Surrogate-model predictions

| crystal | space group | system | method | remark | result |
|---|---|---|---|---|---|
| alpha-Al$_{2}$O$_{3}$ | R$\bar{3}$c | Lu$_{\mathrm{Al}}$–N$_{\mathrm{O}}$ center | ML-HSE06 | - | binding energy (energy released on pairing) for Fermi level at the conduction band minimum -0.2 eV |
| AlN | - | B$_{\mathrm{Al}}$–Fe$_{\mathrm{Al}}$ center | ML-predicted HSE06 | - | binding energy (energy released on pairing) for Fermi level at the valence band maximum -0.09 eV |
| monoclinic HfO$_{2}$ | - | Mg$_{\mathrm{Hf}}$–Re$_{\mathrm{Hf}}$ center | surrogate HSE06 | shallow levels aren't counted | charge-state transition level (3−/4−) referenced to the VBM 5.62 eV |
| 2H-WSe$_{2}$ | - | Lu$_{\mathrm{W}}$–Mn$_{\mathrm{i}}$ center | ML-estimated HSE06 | shallow levels aren't counted | charge-state transition level (0/−) referenced to the VBM 1.42 eV |